A fitted model's guesses for materials that may not exist (not first-principles results)

1. Ag1 K2 Sb1 in Cmcm, cadmium at the silver position (Cd_Ag): ML-r²SCAN+rVV10 with HSE06 band edges (remark: further charges may be stable) (0/-) charge transition level above the VBM 1.4 eV
2. B3 N4 Sc1 in Cm, interstitial nitrogen (N_i): ML-HSE06 (remark: further charges may be stable) (0/-) charge transition level above the VBM 2.0 eV
3. Cl2 F2 Ta1 in Immm, oxygen at the chlorine position (O_Cl): ML-HSE06 (remark: further charges may be stable) (0/-) charge transition level above the VBM 1.8 eV
4. Au1 Ca4 O10 Ru1 in P2/c, interstitial oxygen (O_i): ML-HSE06 (remark: further charges may be stable) (0/-) charge transition level above the VBM 1.5 eV
5. Bi1 Ca4 La1 O12 Ta2 in P-1, tantalum on the calcium site (Ta_Ca): ML-r²SCAN with HSE06 band edges (remark: further charges may be stable) (0/-) charge transition level above the VBM 3.5 eV
6. F18 Ge2 Rb6 Ti1 in C2/c, aluminum at the titanium position (Al_Ti): ML-r²SCAN with HSE06 band edges (remark: further charges may be stable) (0/-) charge transition level above the VBM 3.0 eV
7. Al2 Ge1 O5 in P-1, aluminum on the germanium site (Al_Ge): ML-r²SCAN with HSE06 band edges (remark: further charges may be stable) (0/-) charge transition level above the VBM 1.9 eV
8. FrVO2F2 in P21, Fr vacancy: ML-HSE06 (remark: further charges may be stable) (0/-) charge transition level above the VBM 1.0 eV
9. O10 Si3 Sr1 Y2 in P-1, nitrogen at the oxygen position (N_O): ML-HSE06 (remark: further charges may be stable) (0/-) charge transition level above the VBM 2.6 eV
10. InAs in F-43m, W on In's site: ML-HSE06 (remark: further charges may be stable) (0/-) charge transition level above the VBM 0.8 eV
11. Ge1 O4 Pd1 in C2/m, manganese at the palladium position (Mn_Pd): ML-HSE06 (remark: further charges may be stable) (0/-) charge transition level above the VBM 2.0 eV
12. As4 Cd1 Ga4 Se1 in R3m, lithium at the cadmium position (Li_Cd): ML-r²SCAN with HSE06 band edges (remark: further charges may be stable) (0/-) charge transition level above the VBM 0.0 eV
13. As2 Be1 Ge1 in I-42d, arsenic vacancy (V_As): ML-r²SCAN with HSE06 band edges (remark: further charges may be stable) (0/-) charge transition level above the VBM 0.6 eV
14. K1 O8 Ta3 in P21/c, oxygen vacancy (V_O): ML-DD-RSH-CAM (remark: further charges may be stable) (0/-) charge transition level above the VBM 5.7 eV
15. SrMgSbF in P4/nmm, Co on Mg's site: ML-HSE06 (remark: further charges may be stable) (0/-) charge transition level above the VBM 0.9 eV
16. bismuth vanadium tetraoxide (BiVO4) in I41/amd, tellurium at the oxygen position (Te_O): ML-r²SCAN with HSE06 band edges (remark: further charges may be stable) (0/-) charge transition level above the VBM 2.9 eV
17. Ag3 O3 P1 Se1 in R3c, phosphorus vacancy (V_P): ML-HSE06 (remark: further charges may be stable) (0/-) charge transition level above the VBM 1.0 eV
18. barium disulfide (BaS2) in I4/mcm, sulfur vacancy (V_S): ML-r²SCAN with HSE06 band edges (remark: further charges may be stable) (0/-) charge transition level above the VBM 2.1 eV
19. Ti5WO13 in P-1, Al on Ti's site: ML-r²SCAN with HSE06 band edges (remark: further charges may be stable) (0/-) charge transition level above the VBM 0.7 eV
20. TeO2 in Fdd2, Mn on Te's site: ML-HSE06 (remark: further charges may be stable) (0/-) charge transition level above the VBM 1.1 eV
21. arsenopyrite-type rhodium diantimonide, silicon at the antimony position (Si_Sb): ML-r²SCAN with HSE06 band edges (remark: further charges may be stable) (0/-) charge transition level above the VBM 0.0 eV
22. Al10 B12 Ba8 O41 in P-1, chlorine at the oxygen position (Cl_O): ML-DD-RSH-CAM (remark: further charges may be stable) (0/-) charge transition level above the VBM 7.1 eV
23. Be1 K1 Lu1 S3 in Cmcm, manganese at the beryllium position (Mn_Be): ML-r²SCAN+rVV10 with HSE06 band edges (remark: further charges may be stable) (0/-) charge transition level above the VBM 3.1 eV
24. Cu1 In1 Mg2 S4 in I-42m, carbon at the sulfur position (C_S): ML-r²SCAN with HSE06 band edges (remark: further charges may be stable) (0/-) charge transition level above the VBM 1.4 eV
25. Ag2 Cd1 Se4 Si1 in I-42m, silver on the cadmium site (Ag_Cd): ML-r²SCAN+rVV10 with HSE06 band edges (remark: further charges may be stable) (0/-) charge transition level above the VBM 0.2 eV
26. Ba3 O9 Sc4 in R-3m, barium vacancy (V_Ba): ML-r²SCAN with HSE06 band edges (remark: further charges may be stable) (0/-) charge transition level above the VBM 0.5 eV
27. monoclinic samarium(III) molybdate, niobium at the molybdenum position (Nb_Mo): ML-r²SCAN with HSE06 band edges (remark: further charges may be stable; 4f levels left out) (0/-) charge transition level above the VBM 1.3 eV
28. Bi1 Sb1 Te3 in P2/m, tin at the bismuth position (Sn_Bi): ML-r²SCAN+rVV10 with HSE06 band edges (remark: further charges may be stable) (0/-) charge transition level above the VBM 0.0 eV
29. F1 La3 Mo4 O16 in P-1, hydrogen interstitial defect (H_i): ML-HSE06 (remark: further charges may be stable) (0/-) charge transition level above the VBM 4.7 eV
30. Cu1 F1 Sr1 Te1 in P4/nmm, terbium at the strontium position (Tb_Sr): ML-HSE06 (remark: further charges may be stable; 4f levels left out) (0/-) charge transition level above the VBM 2.0 eV
31. Lu3 O6 Sc1 in R-3, nitrogen at the oxygen position (N_O): ML-r²SCAN with HSE06 band edges (remark: further charges may be stable) (0/-) charge transition level above the VBM 2.3 eV
32. calcium hafnium sulfide (CaHfS3) in Pnma, palladium at the hafnium position (Pd_Hf): ML-HSE06 (remark: further charges may be stable) (0/-) charge transition level above the VBM 0.8 eV